Estimated by a model fitted to DFT

| Formula | Space group | System | Method | Remark | Result |
|---|---|---|---|---|---|
| hexagonal La2O3 | - | single W atom replacing La next to C at a site normally held by La | surrogate HSE06 | shallow levels aren't counted | transition level above valence band (+5/+4) 0.09 eV |
| monoclinic ZrO2 | - | Sr on Zr's site next to W on Zr's site | ML-predicted HSE06 | shallow levels aren't counted | transition level above valence band (-2/-3) 5.2 eV |
| bixbyite In2O3 | - | Mo on In's site next to Mo on In's site | surrogate HSE06 | shallow levels aren't counted | thermodynamic +4/+3 level above the valence band 1.59 eV |
| anatase TiO2 | - | first-neighbour pair formed by Al occupying one Ti site and an interstitial Li atom | ML-estimated HSE06 | shallow levels aren't counted | +1/0 level relative to the VBM 0.68 eV |
| β-Ga2O3 | - | one In atom in place of a host Ga atom and a single La atom replacing Ga side by side | ML-estimated HSE06 | shallow levels aren't counted | transition level above valence band (+1/0) 0.57 eV |
| wurtzite GaN | P63mc | empty N lattice site as a nearest neighbour of interstitial Li | ML-predicted HSE06 | shallow levels aren't counted | +1/0 level relative to the VBM 2.41 eV |
| 4H-SiC | - | first-neighbour pair formed by P occupying one Si site and Ru substituting for Si | surrogate HSE06 | shallow levels aren't counted | ε(0/-1) − E_V 3.1 eV |
| zircon-type HfSiO4 | - | Cu_i-F_i complex | estimated HSE06 | shallow levels aren't counted | energy of the +1/0 transition above the valence band top 2.77 eV |
| HfO2 | Pca21 | interstitial Fe atom directly beside a single Hf vacancy | ML-estimated HSE06 | shallow levels aren't counted | E(-2/-3) − E_VBM 3.93 eV |
| α-SnO | - | Ga on O's site next to Re on Sn's site | estimated HSE06 | shallow levels aren't counted | +2/+1 level, VBM-referenced 0.52 eV |
| quartz-type GeO2 | - | Ti_Ge substitutional defect in the first coordination shell of Se substituting for O | estimated HSE06 | shallow levels aren't counted | ε(+3/+2) referenced to the valence band edge 0.55 eV |
| sapphire (Al2O3) | - | nearest-neighbour pair of one Hf atom in place of a host Al atom and a single Ni interstitial | ML-predicted HSE06 | shallow levels aren't counted | 0/-1 ionization level above the VBM 7.02 eV |
| rhombohedral perovskite LaAlO3 | - | Ca in place of one La atom paired with a N interstitial | surrogate HSE06 | shallow levels aren't counted | thermodynamic +2/+1 level above the valence band 0.86 eV |
| tetragonal SrTiO3 | - | strontium vacancy next to a Fe_i interstitial | ML-predicted HSE06 | shallow levels aren't counted | 0/-1 ionization level above the VBM 1.93 eV |
| silicon | - | extra Ni atom between lattice sites paired with interstitial N at nearest-neighbour distance | estimated HSE06 | shallow levels aren't counted | +1/0 thermodynamic level (from VBM) 0.5 eV |
| α-Ge | - | Be_Ge-In_Ge pair | estimated HSE06 | shallow levels aren't counted | -1/-2 thermodynamic level (from VBM) 0.24 eV |
| cubic Y2O3 | Ia-3 | Ga on Y's site next to interstitial vanadium (V, which isn't a vacancy) | ML-predicted HSE06 | shallow levels aren't counted | (0/−1) defect level above the top of the valence band 4.62 eV |
| C-type Sc2O3 | - | B on the Sc site next to a N_i interstitial | estimated HSE06 | shallow levels aren't counted | transition level above valence band (+1/-1) 2.76 eV |
| Cu2O | Pn-3m | complex of Cd in place of one Cu atom and a Nb atom occupying a Cu site | ML-HSE06 | shallow levels aren't counted | thermodynamic +3/+2 level above the valence band 0.48 eV |
| zinc-blende AlAs | F-43m | Cd on Al's site next to Mg on Al's site | ML-HSE06 | shallow levels aren't counted | energy of the 0/-1 transition above the valence band top 0.03 eV |
| zinc-blende ZnSe | - | complex of Sr replacing a Zn atom and a H interstitial | ML-predicted HSE06 | shallow levels aren't counted | +1/-1 level relative to the VBM 1.76 eV |
| α-quartz SiO2 | - | nearest-neighbour configuration of the Mg-on-Si substitution and the Cu interstitial | estimated HSE06 | shallow levels aren't counted | location of ε(+2/+1) above the valence band edge 0.37 eV |
| crystalline InGaZnO4, with Ga and Zn ordered in rows | - | La on Zn's site next to interstitial Co | estimated HSE06 | shallow levels aren't counted | thermodynamic +3/+2 level above the valence band 1.5 eV |
| w-AlN | - | one Be atom in an interstitial position next to a single Li atom replacing Al | estimated HSE06 | shallow levels aren't counted | (0/-2) level measured from the valence band maximum 5.45 eV |
| zinc-blende CdTe | - | Cu-on-Cd substitution paired with the W_Cd substitutional defect at nearest-neighbour distance | ML-HSE06 | shallow levels aren't counted | position of the +1/0 level above the VBM 0.91 eV |
| h-BN | - | Fe substituting for B with an extra Mn atom between lattice sites as its nearest neighbour | surrogate HSE06 | shallow levels aren't counted | transition level above valence band (0/-1) 5.04 eV |
| diamond | - | nearest-neighbor pair of a P atom occupying a C site and Ag at a C site | surrogate HSE06 | shallow levels aren't counted | ε(-1/-2) referenced to the valence band edge 3.75 eV |
| zinc-blende InP | - | single Cl interstitial in the first coordination shell of the Cr interstitial | ML-estimated HSE06 | shallow levels aren't counted | E(+3/+2) − E_VBM 0.07 eV |
| ceria (CeO2) | Fm-3m | Na interstitial beside In in place of one Ce atom | ML-predicted HSE06 | shallow levels aren't counted | +1/0 level relative to the VBM 0.63 eV |
| zinc-blende GaP | - | S occupying one P site with an interstitial Ni atom as its nearest neighbour | ML-estimated HSE06 | shallow levels aren't counted | E(+2/+1) − E_VBM 0 eV |
| MgO | Fm-3m | Hf_Mg substitution next to a vacant O site | ML-HSE06 | shallow levels aren't counted | (0/-1) level measured from the valence band maximum 6.46 eV |
| wurtzite BeO | - | one Ta atom in place of a host Be atom in the first coordination shell of a single Zr atom replacing Be | ML-HSE06 | shallow levels aren't counted | location of ε(-3/-4) above the valence band edge 9.44 eV |